Compound & Space group & System & Theory & Result \\
\hline
Pt5Zn2 & P4/mmm & (001) surface & an ML model of the study of adsorption in HSE06 (starting from r2SCAN's structures) & adsorption energy of H by HSE06 -0.56 eV \\
Pb$_3$Pd$_{12}$Hf (001) surface & P4/mmm & - & ML-DFT-r2SCAN & adsorption energy of H by r2SCAN -0.52 eV \\
Zr$_{32}$FeTe$_{31}$ (11-2) surface & Cm & - & an ML model of the study of adsorption in HSE06+D4 (starting from r2SCAN's structures) & adsorption energy of H by HSE06+D4 -1.28 eV \\
Au$_{21}$Ag$_{12}$In$_2$Pd (0001) surface & P-3m1 & - & ML-RPBE & adsorption energy of COOH by RPBE 0.23 eV \\
MgTi2VN4 & R-3m & (01-12) surface & ML-RPBE & adsorption energy of H by RPBE 0.13 eV \\
CoLiSiO$_4$ (001) surface & Imma & - & an ML model of the study of adsorption in HSE06 (starting from r2SCAN's structures) & adsorption energy of OH by HSE06 0.65 eV \\
Pd$_2$NiGe$_3$ (100) surface & P2$_1$/c & - & an ML model of the study of adsorption in HSE06 (starting from r2SCAN's structures) & adsorption energy of CO by HSE06 -0.52 eV \\
ThRhBC & P4/nmm & (001) surface & ML-RPBE & adsorption energy of O by RPBE -0.62 eV \\